# Estimates from a network trained on simulations for materials that may not exist

ML-r2SCAN+rVV10 gives BiOCl (P4/nmm) a phonon band center of 215 cm^-1. ML-r2SCAN predicts that SrYAgSe3 (P21/m) has a non-SOC r2SCAN band gap of 1.26 eV.